{"formula": "film of NaInS₂(101̄4) on CuGaS₂(110)", "xc": "ML-r2SCAN+rVV10", "remark": "this method failed a lab check", "separation work [J/m^2]": 0.66}
{"formula": "P4/nmm SnO(001) on P4/mmm K2PdCl4(201)", "xc": "ML-r2SCAN+rVV10", "remark": "this method failed a lab check", "separation work [J/m^2]": 0.20}
{"formula": "film of MoC(101̄0) on Cu(100), coincidence cell 3", "xc": "ML-r2SCAN+rVV10", "remark": "this method failed a lab check", "separation work [J/m^2]": 3.66}
{"formula": "film of TaSi₂(0001) on K₂PtS₂(011)", "xc": "ML-r2SCAN+rVV10", "remark": "this method failed a lab check", "separation work [J/m^2]": 0.82}
{"formula": "film of MgMoN₂(101̄2) on V₂AlC(0001)", "xc": "ML-r2SCAN+rVV10", "remark": "this method failed a lab check", "separation work [J/m^2]": 4.19}
{"formula": "film of V₃Sb(110) on LaPd₃(110)", "xc": "ML-r2SCAN+rVV10", "remark": "this method failed a lab check", "separation work [J/m^2]": 4.66}
{"formula": "film of NaCl(110) on MoB(001)", "xc": "ML-r2SCAN+rVV10", "remark": "this method failed a lab check", "separation work [J/m^2]": 0.59}
{"formula": "film of Si₃Ge(110) [diamond structure (100)] on monoclinic BiVO₄(010)", "xc": "ML-r2SCAN+rVV10", "remark": "this method failed a lab check", "separation work [J/m^2]": 1.61}
{"formula": "film of Sb₂Te(0001) on CaSe(100)", "xc": "ML-r2SCAN+rVV10", "remark": "this method failed a lab check", "separation work [J/m^2]": 0.34}
{"formula": "film of GaP(110) on TiSi(001)", "xc": "ML-r2SCAN+rVV10", "remark": "this method failed a lab check", "separation work [J/m^2]": 1.56}
{"formula": "film of CaZnF₄(101) on BaHCl(001)", "xc": "ML-r2SCAN+rVV10", "remark": "this method failed a lab check", "separation work [J/m^2]": 0.68}
{"formula": "Pm-3m Mg3NF3(100) on P4/mmm K2PdCl4(001)", "xc": "ML-r2SCAN+rVV10", "remark": "this method failed a lab check", "separation work [J/m^2]": 0.30}
{"formula": "film of XeF₄(111̄) on ilmenite-type CaSnO₃(101̄4)", "xc": "ML-r2SCAN+rVV10", "remark": "this method failed a lab check", "separation work [J/m^2]": 1.13}
{"formula": "film of CaWO₄(001) on Cu₂GeSe₃(010)", "xc": "ML-r2SCAN+rVV10", "remark": "this method failed a lab check", "separation work [J/m^2]": 0.53}
{"formula": "film of YAg(111) on cubic LaAlO₃(110)", "xc": "ML-r2SCAN+rVV10", "remark": "this method failed a lab check", "separation work [J/m^2]": 1.83}
{"formula": "film of RbF(100) on YAlO₃(100)", "xc": "ML-r2SCAN+rVV10", "remark": "this method failed a lab check", "separation work [J/m^2]": 0.77}
{"formula": "film of PdCoO₂(011̄2) on Ca₃WO₆(010)", "xc": "ML-r2SCAN+rVV10", "remark": "this method failed a lab check", "separation work [J/m^2]": 1.45}
{"formula": "film of LaRh₂(100) on BaCO₃(001), coincidence cell 2", "xc": "ML-r2SCAN+rVV10", "remark": "this method failed a lab check", "separation work [J/m^2]": 0.94}
{"formula": "film of Pr₂O₂Se(0001) on MgO(100)", "xc": "ML-r2SCAN+rVV10", "remark": "this method failed a lab check", "separation work [J/m^2]": 0.82}
{"formula": "film of RuB₂(001) on RuAl₂(001)", "xc": "ML-r2SCAN+rVV10", "remark": "this method failed a lab check", "separation work [J/m^2]": 4.01}
{"formula": "I41/amd TiO2(101) on R-3m KErTe2(10-14)", "xc": "ML-r2SCAN+rVV10", "remark": "this method failed a lab check", "separation work [J/m^2]": 0.66}
{"formula": "film of AgLaOS(001) on InGaO₃(0001)", "xc": "ML-r2SCAN+rVV10", "remark": "this method failed a lab check", "separation work [J/m^2]": 0.80}
{"formula": "film of RuAl₂(001) on Ba₃P₄(010)", "xc": "ML-r2SCAN+rVV10", "remark": "this method failed a lab check", "separation work [J/m^2]": 1.31}
{"formula": "film of RbDyO₂(101̄4) on CuGaS₂(101)", "xc": "ML-r2SCAN+rVV10", "remark": "this method failed a lab check", "separation work [J/m^2]": 0.71}
{"formula": "film of SrO(100) on SrSe(100)", "xc": "ML-r2SCAN+rVV10", "remark": "this method failed a lab check", "separation work [J/m^2]": 0.49}
{"formula": "film of In₄Sn₃O₁₂(001) on SiO₂(101) [I4̄2d]", "xc": "ML-r2SCAN+rVV10", "remark": "this method failed a lab check", "separation work [J/m^2]": 2.43}
{"formula": "Fm-3m Ir2P(100) on Cmcm SnSe(010)", "xc": "ML-r2SCAN+rVV10", "remark": "this method failed a lab check", "separation work [J/m^2]": 2.50}
{"formula": "Pnma NiGe(101) on P-3m1 Nd2O2Se(01-11)", "xc": "ML-r2SCAN+rVV10", "remark": "this method failed a lab check", "separation work [J/m^2]": 1.13}
{"formula": "film of Tb(101̄0) on CuCl(100), coincidence cell 2", "xc": "ML-r2SCAN+rVV10", "remark": "this method failed a lab check", "separation work [J/m^2]": 2.92}
{"formula": "film of LaGa₂(0001) on Ge(100), coincidence cell 3", "xc": "ML-r2SCAN+rVV10", "remark": "this method failed a lab check", "separation work [J/m^2]": 2.49}
{"formula": "film of hexagonal NbN(101̄0) on RbO(011), coincidence cell 3", "xc": "ML-r2SCAN+rVV10", "remark": "this method failed a lab check", "separation work [J/m^2]": 0.56}
{"formula": "Im-3m W(110) on Pn-3m SiC2N4(100)", "xc": "ML-r2SCAN+rVV10", "remark": "this method failed a lab check", "separation work [J/m^2]": 2.12}